Formula & Space group & System & Method & Remark & Result \\
\hline
amorphous Si62Ir32Ti6 & - & - & ML-r²SCAN & a learned potential made the glass & formation energy -0.41 eV atom⁻¹ \\
lithium orthosilicate (Li4SiO4) & Cmcm & Li self-interstitial (Li_i), under the most favorable growth conditions for the defect & ML-r2SCAN with HSE06 band edges & further charges may be stable & formation energy ΔEf with the Fermi level at the center of the bandgap 0.18 eV \\
P-3m1 La2O2Se(0001) on Pnnm CrB4(001), fit 2 & - & - & ML-r2SCAN+rVV10 & this method failed a lab check & ideal work of separation 1.75 J/m^2 \\
a-Se-P-Ge (30 at.% P and 11 at.% Ge, balance Se) & - & - & ML-r2SCAN with HSE06's shift & a learned potential made the glass; this method failed a lab check & estimated Tauc gap energy ET 1.71 eV \\